ML estimates (not first-principles results):

ML-r²SCAN predicts that Fe75Ga12P13 metallic glass (remark: a learned potential made the glass; the modulus is about 15% above a fully relaxed glass's) has a Young's modulus of 136 GPa.